Predictions of a model fitted to DFT (not first-principles results).

| crystal | symmetry | method | formation energy from the elements [eV/atom] |
|---|---|---|---|
| Dy3Bi2S2O3F5 | P1 | ML-r²SCAN | -3.10 |